orthorhombic Ga$_{4}$GeO$_{7}$ (Pmn2$_{1}$, no. 31)
functional: ML-r2SCAN
remark: without LO-TO splitting
highest optical phonon frequency at Γ: 844 cm-1